Estimated by a model fitted to DFT

film of LaRu₂(110) on praseodymium aluminate (112̄0)
functional: ML-estimated r²SCAN+rVV10
remark: this method failed a lab check: work of separation
work of separation: 2.12 J m⁻²

film of PdCoO₂(0001) on tetrairon nitride (111)
functional: ML-estimated r²SCAN+rVV10
work of separation: 5.76 J m⁻²

film of Pd₃Sn(100) on strontium cyanamide (011̄2)
functional: ML-estimated r²SCAN+rVV10
remark: this method failed a lab check: work of separation
work of separation: 0.96 J m⁻²

film of Mo₃Ge(110) on tantalum arsenide (001)
functional: ML-estimated r²SCAN+rVV10
work of separation: 4.98 J m⁻²